Properties predicted by machine learning:

Crystal, Space group, System, Functional, Remark, (1+/0) thermodynamic transition level above the valence band edge [eV]
SrBiO₂Br, Cmcm, Al_Sr, ML-r2SCAN with HSE06 band edges, further charges may be stable, 3.25
gallium vanadate (GaVO₄), P2/c, vanadium-on-Ga antisite, ML-DD-RSH-CAM, further charges may be stable, 2.16
Ag2CdSiTeSe3, Cm, Pr on Cd's site, ML-DD-RSH-CAM, further charges may be stable; 4f levels left out, 1.41
zirconium(IV) nitride (Zr₃N₄), I4̄3d, Ta_Zr, ML-HSE06 hybrid DFT, further charges may be stable, 1.59
ordered Ga₀.₂₅Al₀.₇₅Sb, P4̄3m, Alᵢ, ML-HSE06 hybrid DFT, further charges may be stable, 1.13
YAgSnS₄, Imma, V_Sn, ML-r2SCAN with HSE06 band edges, further charges may be stable, 0.65
Y₂Mo₄O₁₅, P2₁/c, Ta_Mo, ML-DD-RSH-CAM, further charges may be stable, 2.73
Ca₃Y₂Sb₄, C222₁, V_Sb, ML-r2SCAN with HSE06 band edges, further charges may be stable, 0.45
Y₃CuGeS₇, P6₃, Zr_Y, ML-DD-RSH-CAM, further charges may be stable, 2.29
Li₄UO₅, I4/m, Mg_Li, ML-HSE06 hybrid DFT, further charges may be stable, 2.94
chalcopyrite Ga₀.₅Al₀.₅P, -, Fe_Al, ML-HSE06 hybrid DFT, further charges may be stable, 0.01
TiS2, R-3m, interstitial Li, ML-HSE06 hybrid DFT, further charges may be stable, 0.64
CaMg₂F₆, P3̄1m, V_F, ML-DD-RSH-CAM, further charges may be stable, 8.97
Hf15TiO32, Im-3m, interstitial Hf, ML-HSE06 hybrid DFT, further charges may be stable, 4.14
In₂AlP₃, I4̄m2, P_In, ML-r2SCAN with HSE06 band edges, further charges may be stable, 1.19
PtSnSe, Pca2₁, As_Se, ML-HSE06 hybrid DFT, further charges may be stable, 0.08